Estimates for ideal, clean interfaces

Crystal; Theory; Remark; W_sep [J m-2]
TiIr3(110) (Pm-3m) on top of Ni3C(10-14) (R-3c); surrogate r²SCAN+rVV10; -; 5
P-31m CaSb2O6(11-20) on P63mc AlN(10-10); surrogate r²SCAN+rVV10; -; 2.9
V3Sn(100) (Pm-3n) on top of TbZn(100) (Pm-3m); surrogate r²SCAN+rVV10; -; 3.5
Pnma PdSi(111) on P63/mmc AuSn(10-11); surrogate r²SCAN+rVV10; -; 1.9
TbZn(111) (Pm-3m) on top of CaCO3(0001) (R-3c); surrogate r²SCAN+rVV10; this method failed a lab check: work of separation; 1.4
LaOF(001) (P4/nmm) on top of Ba3In2O6(001) (I4/mmm); surrogate r²SCAN+rVV10; -; 1.3
WN(10-12) (P-6m2) on top of Co(0001) (P63/mmc); surrogate r²SCAN+rVV10; -; 4.3
TbHg(110) (Pm-3m) on top of CuAl(10-1) (C2/m); surrogate r²SCAN+rVV10; -; 2.3